{"formula": "K₃PbIn₃Br₈", "sg": "P6̄m2", "xc": "ML-r2SCAN+rVV10", "formation energy [eV/atom]": -1.28}
{"formula": "SrPdGe₃", "sg": "I4mm", "xc": "ML-r2SCAN", "resistivity at 300 K [μΩ cm]": 21.6}
{"formula": "Sr₃Ga₃N₅", "sg": "C2/c", "xc": "ML-r2SCAN", "static dielectric constant": 18.9}
{"formula": "zinc zirconate (ZnZrO₃)", "sg": "Pnma", "xc": "ML-r2SCAN+U", "remark": "without LO-TO splitting", "highest zone-center phonon [cm-1]": 739}
{"formula": "Zn₀.₁₂₅Cd₀.₆₂₅Mg₀.₂₅Te/Al₀.₁₈₇₅In₀.₈₁₂₅As heterojunction, pseudomorphic on InSb(001)", "xc": "ML-HSE06 + spin-orbit coupling", "remark": "this method failed a lab check", "hole barrier from the first layer into the second [eV]": -0.49}
{"formula": "PbTi(BO₃)₂", "sg": "R3̄", "case": "(112̄6) face", "xc": "ML-r2SCAN", "ionization potential [eV]": 6.61}
{"formula": "La₄AgN₂", "sg": "Cmcm", "xc": "ML-r2SCAN", "predicted band gap [eV]": 0.00}
{"formula": "Sr₂GeO₃", "sg": "P1", "xc": "ML-r2SCAN", "hole mass [m_e]": 1.30}
{"formula": "Eu(TeO3)Cl", "sg": "Pnma", "case": "(101) surface", "xc": "ML-r2SCAN+rVV10", "surface energy [J/m2]": 0.45}
{"formula": "MgSe0.1875Te0.8125/Zn0.25Cd0.5625Mg0.1875Te on Hg0.375Mg0.625Te(001)", "xc": "ML-HSE06 + spin-orbit coupling", "remark": "this method failed a lab check", "electron barrier from the first layer into the second [eV]": -0.56}
{"formula": "NiTcBr₆", "sg": "C2/m", "xc": "ML-r2SCAN+rVV10", "hole mass [m_e]": 3.08}
{"formula": "Ge3Se7", "sg": "Cc", "xc": "ML-HSE06", "predicted band gap [eV]": 2.20}
{"formula": "BaZnAsF", "sg": "P4/nmm", "case": "K atom occupying a Ba lattice site (KBa)", "xc": "ML-r2SCAN with HSE06 band edges", "remark": "further charges may be stable", "transition level above valence band (+1/0) [eV]": 0.01}
{"formula": "Sn₃P₂Te₃", "sg": "R3m", "xc": "ML-HSE06", "predicted band gap [eV]": 0.00}
{"formula": "monolayer PbI2 on RhTe2", "xc": "ML-r2SCAN+rVV10 with HSE06 band edges", "remark": "this method failed a lab check", "electron barrier [eV]": 0.78}
{"formula": "InSb₀.₀₆₂₅As₀.₉₃₇₅/In₀.₈₁₂₅Al₀.₁₈₇₅As₀.₇₅Sb₀.₂₅ heterojunction, pseudomorphic on InAs(001)", "xc": "ML-HSE06 + spin-orbit coupling", "remark": "this method failed a lab check", "electron barrier from the first layer into the second [eV]": 0.31}